| formula | functional | remark | valence band discontinuity ΔE_v (positive if higher in the first layer) [eV] |
|---|---|---|---|
| junction between PbTiO3 and Na0.5K0.5TaO3 on a (001) SrHfO3 substrate | an ML model of a dielectric-dependent hybrid with spin–orbit coupling | this method failed a lab check | 0.99 |
| SrHfO3/LaScO3 on Sr0.5Pb0.5Sn0.5Ti0.5O3(001) | an ML model of a dielectric-dependent hybrid with spin–orbit coupling | this method failed a lab check | -0.54 |
| junction between β-Ga0.5Al1.5O3 and β-AlGa0.5In0.5O3 on a (001) β-Al1.5Ga0.5O3 substrate | an ML model of a dielectric-dependent hybrid with spin–orbit coupling | this method failed a lab check | -0.49 |
| junction between Ba0.5Ca0.5Sn0.5Ti0.5O3 and LaLu0.25Al0.75O3 on a (001) GdScO3 substrate | an ML model of a dielectric-dependent hybrid with spin–orbit coupling | this method failed a lab check | -0.60 |
| junction between PbTiO3 and Ca0.5Sr0.5TiO3 on a (001) KTa0.75Nb0.25O3 substrate | an ML model of a dielectric-dependent hybrid with spin–orbit coupling | this method failed a lab check | 0.94 |
| junction between β-Ga1.75In0.25O3 and β-Ga0.75Al1.25O3 on a (001) β-Al0.5In0.5GaO3 substrate | an ML model of a dielectric-dependent hybrid with spin–orbit coupling | this method failed a lab check | 0.16 |
| junction between β-Ga1.5Al0.5O3 and β-Al0.75In0.5Ga0.75O3 on a (−201) β-Al1.25In0.25Ga0.5O3 substrate | an ML model of a dielectric-dependent hybrid with spin–orbit coupling | this method failed a lab check | -0.37 |
| junction between Ca0.5Ba0.5HfO3 and Y0.5Bi0.5Al0.25Sc0.75O3 on a (001) LaInO3 substrate | an ML model of a dielectric-dependent hybrid with spin–orbit coupling | this method failed a lab check | -1.31 |
| LaAl0.75Ga0.25O3/SrSnO3 on LaScO3(001) | an ML model of a dielectric-dependent hybrid with spin–orbit coupling | this method failed a lab check | 0.72 |
| junction between β-Al0.25In0.25Ga1.5O3 and β-Ga1.5In0.5O3 on a (001) β-Al0.75Ga1.25O3 substrate | an ML model of a dielectric-dependent hybrid with spin–orbit coupling | this method failed a lab check | -0.13 |
| junction between SrZrO3 and Na0.5K0.5SbO3 on a (001) BaTiO3 substrate | an ML model of a dielectric-dependent hybrid with spin–orbit coupling | this method failed a lab check | 0.06 |
| junction between β-Ga0.75Al1.25O3 and β-In0.5Al1.5O3 on a (001) β-In0.25Ga1.75O3 substrate | an ML model of a dielectric-dependent hybrid with spin–orbit coupling | this method failed a lab check | 0.11 |
| junction between KNbO3 and AgTaO3 on a (001) BiGa0.75Sc0.25O3 substrate | an ML model of a dielectric-dependent hybrid with spin–orbit coupling | this method failed a lab check | -0.63 |
| junction between β-Ga0.5Al1.5O3 and β-Ga1.25Al0.75O3 on a (010) β-Al1.25Ga0.75O3 substrate | an ML model of a dielectric-dependent hybrid with spin–orbit coupling | this method failed a lab check | -0.16 |
| junction between Sr0.5Ba0.5HfO3 and KTaO3 on a (001) SrTiO3 substrate | an ML model of a dielectric-dependent hybrid with spin–orbit coupling | this method failed a lab check | 0.03 |
| junction between LaSc0.5Al0.5O3 and BiScO3 on a (001) Ba0.5Sr0.5Sn0.25Ge0.75O3 substrate | an ML model of a dielectric-dependent hybrid with spin–orbit coupling | this method failed a lab check | -1.01 |